Mg3PdLa2 (#69) by ML-r2SCAN meta-GGA → lowest plasmon 10.8 eV